Task: estimate the ML-DFT (r2SCAN) result for niobium iron boride (Nb2Fe21B6) (space group No. 225).
Answer: E(lowest non-FM order) − E(FM) 53 meV per magnetic atom

Task: estimate the ML-r²SCAN+U result for Y2CoNiO6 (space group P21/c) (at 300 K).
Answer: CV per unit volume 3.03 MJ/(m³ K)